A fitted model's guesses for known or invented materials.

We ran ML-r²SCAN+rVV10 on 1L Sb2Te3 supported on RhTe2 and found that its unrelaxed W_sep is 0.35 J/m^2.
When a (110) slab of monoclinic NaGaGe2O6 (C2/c) (from the bulk band edges) is calculated with ML-r2SCAN, the IP is 8.02 eV.
We ran an ML model of a dielectric-dependent hybrid + spin-orbit coupling on the SrHfO3/BaxPb1−xHfO3 (x = 0.5) interface grown on KNbO3(001) (remark: this method failed a lab check) and found that its VBO (SrHfO3 − Ba0.5Pb0.5HfO3) is -0.92 eV.
We ran ML-HSE06 on tetragonal Ga4InSn2Sb (I4/mmm) and found that its estimated band gap Eg is 0.00 eV.